Surrogate-model predictions

When a Be_Al-S_O pair in theta-aluminum oxide is calculated with surrogate HSE, the pairing energy for neutral defects (> 0 is attractive) is 1.75 eV.
We ran estimated HSE on interstitial Li next to interstitial N in β-Ga2O3 (C2/m) and found that its pairing energy for (Li_i–N_i)^{+1} formed from Li_i^{+1} + N_i^{0} (> 0 is attractive) is 0.26 eV.
When migration of the In_C–Vac_C pair in 3C-silicon carbide (F-43m) (charge state +1) is calculated with estimated HSE, the migration barrier is 7.08 eV.
We ran ML-predicted HSE on a Ti_Si-Zn_Si pair in beta-silicon nitride (remark: shallow levels aren't counted) and found that its (0/−1) thermodynamic transition level above the valence band edge is 0.8 eV.
When Mg on Y's site next to Zn on Y's site in cubic Y2O3 (Ia-3) is calculated with ML-HSE (remark: shallow levels aren't counted), the (−1/−2) thermodynamic transition level above the valence band edge is 1.51 eV.
We ran surrogate r²SCAN on migration of the Se_Ge–Vac_Ge pair in germanium (charge state 0) and found that its migration barrier is 1.48 eV.
We ran estimated HSE on a Cu_i-Na_i pair in silicon and found that its pairing energy for (Cu_i–Na_i)^{0} formed from Cu_i^{0} + Na_i^{+1} + e⁻ (> 0 is attractive) is 0.37 eV.
When interstitial Pt diffusion in rhombohedral lithium tantalate (R3c) (charge state +2) is calculated with ML-HSE, the migration barrier is 2.2 eV.